Estimated by a model fitted to DFT

Calculations on interstitial Sb atoms in the -1 charge state in rutile GeO2 with estimated r2SCAN yield a long-range migration barrier of 1.11 eV.

Calculations on the +1 state of Fe(i) in ZrO2 (monoclinic) with ML-predicted r2SCAN yield an activation energy for migration of 2.72 eV.